1. NaInSe$_2$(11$\bar{2}$0) (R$\bar{3}$m)/Ba$_3$P$_2$O$_8$(0001) (R$\bar{3}$m) stack: ML-r²SCAN+rVV10 with HSE06 band edges ΔE$_c$ (film relative to the substrate) -3.82 eV
2. BeAl$_2$O$_4$(010) (Pnma)/SrSi$_6$N$_8$(100) (Imm2) stack: ML-r²SCAN+rVV10 with HSE06 band edges ΔE$_c$ (film relative to the substrate) 1.87 eV
3. Y$_2$SiO$_5$(10$\bar{1}$) (C2/c)/Bi$_2$TeO$_6$(010) (Cmce) stack: ML-r²SCAN+rVV10 with HSE06 band edges ΔE$_c$ (film relative to the substrate) 3.10 eV
4. NaInSe$_2$(10$\bar{1}$4) (R$\bar{3}$m)/AlNbO$_4$(001) (C2/m) stack: ML-r²SCAN+rVV10 with HSE06 band edges ΔE$_c$ (film relative to the substrate) -0.83 eV
5. Amm2 BaTiO3(010) on R-3c Ga2O3(01-12): ML-r²SCAN+rVV10 with HSE06 band edges ΔE$_c$ (film relative to the substrate) -0.88 eV
6. BaAgSb(0001) (P6$_3$/mmc)/Li$_2$ZrF$_6$(10$\bar{1}$0) (P$\bar{3}$1m) stack: ML-r²SCAN+rVV10 with HSE06 band edges ΔE$_c$ (film relative to the substrate) -0.31 eV
7. SnTe(110) (Fm$\bar{3}$m)/HfO$_2$(110) (Fm$\bar{3}$m) stack: ML-r²SCAN+rVV10 with HSE06 band edges ΔE$_c$ (film relative to the substrate) -1.40 eV
8. Ga$_2$O$_3$(01$\bar{1}$2) (R$\bar{3}$c)/CaMg$_2$N$_2$(0001) (P$\bar{3}$m1) stack: ML-r²SCAN+rVV10 with HSE06 band edges ΔE$_c$ (film relative to the substrate) -1.13 eV